Estimates, from a fitted model

# ML-estimated fundamental band gap [eV]; ML-estimated highest phonon frequency [cm⁻¹]; ML-estimated bulk modulus K [GPa]; ML-estimated formation enthalpy [eV/atom]
Ga(LiS)3 = 3.93 450 40.1 -1.35
CsEu0.99Sr0.01Br3 = 2.89 154 17.0 -2.28
Ge2H18C6S = 5.07 3103 8.1 -0.08
InAsO4 = 4.04 960 88 -1.69
Ba3Sn0.57Bi2.43Se8 = 0.75 210 39.2 -1.19
K3Ta3(BS6)2 = 2.17 803 34.0 -1.08
Rb2GeBr6 = 2.41 243 13.5 -1.34
Ta0.04ZnSb1.96O6 = 3.45 819 191 -1.71
Sr0.99OGe0.01 = 5.54 247 93 -3.05
Mg0.74Zn0.26Sc2Se4 = 1.94 309 68 -1.74
F2 = 6.13 1108 4.01 -0.22
SrCeNiO4 = 2.38 655 126 -2.87
GaO9Cl3 = 6.68 1129 21.6 -0.38
K0.75Na0.25Cd4As3 = 0.49 202 40.4 -0.28
KBiPbS3 = 1.13 265 32.6 -0.68
AgCoSe2 = 0.42 267 73 -0.29
RbGaSe2 (R-3m, No. 166) = 2.64 277 22.1 -1.12
Sr9Zn2TeSe7S3 = 2.83 266 48.8 -2.01
Mg3(P25C4)2 = 1.81 1102 26.2 0.05
Br0.08Bi6.92O5F11 = 4.11 609 62 -2.06
Te0.9P0.1O2 = 3.57 926 50.0 -1.25
Pr0.02Ga0.98FeO3 = 2.27 704 208 -1.97
FeLa2O6Zn = 1.42 645 156 -2.78
Ba2Tl2PbSe5 = 1.18 191 29.7 -1.13